Formula	Functional	Remark	Interface separation energy [J/m²]
Ag(001)/wolframite-type InTaO4(−111)	ML-r²SCAN+rVV10	this method failed a lab check	0.89
Mg(0001)/monazite-type LaPO4(010)	ML-r²SCAN+rVV10	this method failed a lab check	0.48
Co(0001)/TiSi2(010) (C49 type)	ML-r²SCAN+rVV10	this method failed a lab check	3.81
Sr(111)/Ti-terminated 312 MAX-type Ti3AlC2(0001)	ML-r²SCAN+rVV10	this method failed a lab check	1.90
CuAu(101)/A-type sesquioxide-type La2O3(0001)	ML-r²SCAN+rVV10	this method failed a lab check	0.91
Bi(0001)/berlinite-type GaPO4(01−12)	ML-r²SCAN+rVV10	this method failed a lab check	0.32
In(101)/rock salt-type KCl(110)	ML-r²SCAN+rVV10	this method failed a lab check	0.28
Mg(0001) on Ru-ended RuSi(111) (caesium chloride structure)	ML-r²SCAN+rVV10	this method failed a lab check	2.29
V(110) on MoO2(100) (tugarinovite structure)	ML-r²SCAN+rVV10	this method failed a lab check	3.75
Pd(111)/rhenium trioxide-type ReO3(110)	ML-r²SCAN+rVV10	this method failed a lab check	0.73
Ir(111)/BaO-terminated cubic perovskite-type BaSnO3(001)	ML-r²SCAN+rVV10	this method failed a lab check	0.77
RuAl(110) on Ta2C(01−12) (anti-CdI2 structure)	ML-r²SCAN+rVV10	this method failed a lab check	3.95